Estimated by a model fitted to DFT

crystal, method, remark, ideal work of separation [J/m²]
P63/mmc Pt2Si3(0001) on P63/mcm Ti5Si3(0001), ML-estimated r2SCAN+rVV10, -, 3.77
tantalum hemicarbide (0001) on top of SrPd2 (110), ML-estimated r2SCAN+rVV10, -, 3.57
Im-3m Fe(110) on I4/mcm SrS2(100), ML-estimated r2SCAN+rVV10, this method failed a lab check: work of separation, 2.06
Fm-3m Al(100) on I4/mcm Ta5Si3(110), ML-estimated r2SCAN+rVV10, -, 3.68